## GaAs0.1875Sb0.8125/InAs0.75P0.25 on InP(001)
ML-HSE06 + SOC results
remark: this method failed a lab check
hole barrier from the first layer into the second: 0.66 eV

## AgPdLa4 [F-43m]
ML-DFT-r2SCAN results
estimated band gap: 0.00 eV

## magnesium hexafluorostannate [R-3], (0001) slab, from the bulk band edges
ML-DFT-HSE06 results
ionization energy: 12.06 eV

## ZrSr2Ge4O12 [P4/nbm]
ML-DFT-r2SCAN results
shear modulus: 54 GPa

## PdFe3Sn4 [P21/m], (102) surface
ML-DFT-r2SCAN results
work function: 4.35 eV

## C12H26Br2ZnN6O8 [P-1]
ML-DFT-HSE06 results
estimated band gap: 4.91 eV

## GaCo4Mn3 [I4/mmm]
ML-DFT-r2SCAN results
bulk modulus: 197 GPa

## Co2Ni3Mg8O13 [P-1]
ML-r2SCAN+U results
shear modulus: 117 GPa